## Al8ZnNi5Au5 [P-3m1]
ML-r2SCAN results
mean acoustic wave velocity: 2.40 km s⁻¹

## Ho2SiGa8 [P4/mmm]
ML-r2SCAN results
mean acoustic wave velocity: 2.45 km s⁻¹

## Ca2RhIrS6 [C2/m]
ML-r2SCAN results
mean acoustic wave velocity: 3.22 km s⁻¹

## Ca2Sc2As2O [I4/mmm]
ML-r2SCAN results
mean acoustic wave velocity: 3.90 km s⁻¹

## V5NBr8 [C2/m]
ML-r2SCAN results
mean acoustic wave velocity: 2.13 km s⁻¹

## Ag2MgSiO4 [I-42m]
ML-r2SCAN+rVV10 results
mean acoustic wave velocity: 2.28 km s⁻¹

## Ba5Ra5P2N2O4 [P1]
ML-r2SCAN+rVV10 results
mean acoustic wave velocity: 1.97 km s⁻¹

## SmMnAlGe [Cmcm]
ML-r2SCAN results
mean acoustic wave velocity: 3.27 km s⁻¹

## In6FeCoGe6 [P42mc]
ML-r2SCAN results
mean acoustic wave velocity: 2.27 km s⁻¹

## Mg3Rh2Ga4 [C2/m]
ML-r2SCAN results
mean acoustic wave velocity: 2.85 km s⁻¹

## Sr3Zn2Co2O5Se2 [I4/mmm]
ML-r2SCAN results
mean acoustic wave velocity: 3.26 km s⁻¹

## CrSbSe [P21212]
ML-r2SCAN+rVV10 results
mean acoustic wave velocity: 2.99 km s⁻¹

## SnIrAg [P-62m]
ML-r2SCAN results
mean acoustic wave velocity: 2.09 km s⁻¹

## CaGeTe2 [R3m]
ML-r2SCAN+rVV10 results
mean acoustic wave velocity: 2.28 km s⁻¹

## Li2Sc8Nb6C11Se2 [Cmmm]
ML-r2SCAN results
mean acoustic wave velocity: 4.78 km s⁻¹

## RbZnGaTe3 [Cm]
ML-r2SCAN+rVV10 results
mean acoustic wave velocity: 1.82 km s⁻¹

## LuScP2Rh6 [Cm]
ML-r2SCAN results
mean acoustic wave velocity: 3.00 km s⁻¹

## Ag3AsO4 [R3c]
ML-r2SCAN results
mean acoustic wave velocity: 1.49 km s⁻¹

## LaYNi2Al2N2 [P4mm]
ML-r2SCAN results
mean acoustic wave velocity: 3.63 km s⁻¹

## Ba2LaReGe6 [P63/mmc]
ML-r2SCAN results
mean acoustic wave velocity: 2.68 km s⁻¹

## SrNiPb [Pnma]
ML-r2SCAN results
mean acoustic wave velocity: 1.91 km s⁻¹

## Al5ZrN6 [C2/m]
ML-r2SCAN results
mean acoustic wave velocity: 6.42 km s⁻¹

## K4AlInCu2F18 [P-421m]
ML-r2SCAN results
mean acoustic wave velocity: 2.46 km s⁻¹

## Hf5V5Ga6Fe5W [C2/m]
ML-r2SCAN results
mean acoustic wave velocity: 3.07 km s⁻¹

## MgAg6Al5 [Immm]
ML-r2SCAN results
mean acoustic wave velocity: 2.36 km s⁻¹

## Ca2Ag2TeSF2 [P4mm]
ML-r2SCAN results
mean acoustic wave velocity: 2.61 km s⁻¹

## Ba2Cu2MoO6 [Cmce]
ML-r2SCAN+U results
mean acoustic wave velocity: 2.73 km s⁻¹

## Ta8Al3BSe14 [Fd-3m]
ML-r2SCAN+rVV10 results
mean acoustic wave velocity: 2.83 km s⁻¹

## Y3FeCo3B2 [P4/mmm]
ML-r2SCAN results
mean acoustic wave velocity: 3.47 km s⁻¹

## Y6Ga5Al [Cmmm]
ML-r2SCAN results
mean acoustic wave velocity: 2.74 km s⁻¹

## Hf3Sc2Co5Ir2Pt3Rh5 [P1]
ML-r2SCAN results
mean acoustic wave velocity: 2.86 km s⁻¹

## C20H44Li2O4 [P-1]
ML-r2SCAN+rVV10 results
mean acoustic wave velocity: 2.41 km s⁻¹